Estimated by a model fitted to DFT

Crystal, Theory, Remark, Work of separation [J/m²]
YPt₃ (111)/Ti₂O (01-11) stack, ML-r2SCAN+rVV10, -, 3.5
Cu₁₅Si₄ (110)/NdPdBi (110) stack, ML-r2SCAN+rVV10, this method failed a lab check: work of separation, 2.2
Ni₃Sn₄ (100)/Sm₂O₂Se (01-11) stack, ML-r2SCAN+rVV10, this method failed a lab check: work of separation, 1.3
Fm-3m SrF2(111) on R-3m RbLuS2(0001), ML-r2SCAN+rVV10, -, 0.2
HfTe₂ (0001)/AlAs (110) stack, ML-r2SCAN+rVV10, this method failed a lab check: work of separation, 0.2
LaMg₃ (100)/CoB (001) stack, ML-r2SCAN+rVV10, -, 3.2
P-3m1 TiSe2(0001) on R-3c LaCuO3(11-20), ML-r2SCAN+rVV10, -, 0.4
LaRh (010)/Nb₃Pt (100) stack, ML-r2SCAN+rVV10, -, 2.9
CuZn(110) on HfO2(−111) (baddeleyite structure), ML-r2SCAN+rVV10, this method failed a lab check: a work of adhesion's change between two substrates, 0.9
hexagonal C (0001)/β-W (100) stack, ML-r2SCAN+rVV10, -, 0.9
SrMg₂Sb₂ (0001)/Na₂S (111) stack, ML-r2SCAN+rVV10, -, 1
Ta₂Si (112)/NiSi₂ (111) stack, ML-r2SCAN+rVV10, -, 3.6